Learned estimates of DFT results:

compound & symmetry & system & functional & defect formation energy [eV] \\
\hline
MnTiO4 & I41md & neutral Mn vacancy, Mn-rich & ML-r2SCAN meta-GGA & 10.27 \\
Fe$_3$IrO$_6$ & R$\bar{3}$, #148 & neutral O-site vacancy, μ_O at the O-rich limit & ML-r2SCAN meta-GGA & 3.47 \\
O$_{12}$P$_4$RbSm & C2/c, #15 & neutral O-site vacancy, μ_O at the O-rich limit & ML-r2SCAN meta-GGA & 3.98 \\
CuSSe$_2$TlZr & Cmcm, #63 & neutral S-site vacancy, μ_S at the S-rich limit & ML-r2SCAN meta-GGA & 3.27 \\
Al$_2$Fe$_3$V & P$\bar{3}$m1, #164 & neutral Al-site vacancy, μ_Al at the Al-rich limit & ML-r2SCAN meta-GGA & 2.64 \\
Ca$_4$Ga$_2$Mg & R$\bar{3}$m, #166 & neutral Mg-site vacancy, μ_Mg at the Mg-rich limit & ML-r2SCAN meta-GGA & 0.72 \\
cobalt diarsenide (CoAs$_2$) & Fm$\bar{3}$m, #225 & neutral As-site vacancy, μ_As at the As-rich limit & ML-r2SCAN meta-GGA & 1.46 \\
AlB$_8$ & P4/mmm, #123 & neutral B-site vacancy, μ_B at the B-rich limit & ML-r2SCAN meta-GGA & 1.45 \\